Output of a DFT surrogate for possibly hypothetical materials (not first-principles results).

At the ML-r2SCAN level, Ge3IrSn3 in C2/m shows an estimated bandgap energy of 0.0 eV. At the ML-r2SCAN level, TiCuNd2O6 in P-1 (remark: 4f levels left out) shows an estimated bandgap energy of 1.0 eV. According to ML-r²SCAN+U, TaCu15Y7LiO32 in P1 has an estimated bandgap energy of 0.3 eV. At the ML-r2SCAN level, Hf2SeO7 in I-42d shows an estimated bandgap energy of 3.5 eV. At the ML-r2SCAN level, SnTi2N4 in Imma shows an estimated bandgap energy of 0.6 eV. At the ML-r2SCAN level, Ca3OTe2 in Pnma shows an estimated bandgap energy of 2.3 eV. According to ML-r2SCAN, Li2SrSiSe4 in I222 has an estimated bandgap energy of 2.3 eV. At the ML-PBEsol level, La10Si8N3 in Cmcm shows an estimated bandgap energy of 0.0 eV. According to ML-r²SCAN+U, V3Al4MgB4O16 in P21/m has an estimated bandgap energy of 2.9 eV. According to ML-r2SCAN, AlZn16Cd15SbTe31 in Cm has an estimated bandgap energy of 1.2 eV. According to ML-r2SCAN, MoWScN4 in Pmn21 has an estimated bandgap energy of 0.0 eV. At the ML-r2SCAN level, Ru2ZrSc in Fm-3m shows an estimated bandgap energy of 0.0 eV. At the ML-r2SCAN level, Hf6ZnIn2 in P-62m shows an estimated bandgap energy of 0.0 eV. At the ML-r2SCAN level, Ga4Al5Mn in P21/m shows an estimated bandgap energy of 0.0 eV. At the ML-r²SCAN+rVV10 level, C2H12N2O16S3U2 in P1 shows an estimated bandgap energy of 2.4 eV. According to ML-r2SCAN, TaSc3C4 in Pm-3m has an estimated bandgap energy of 0.0 eV.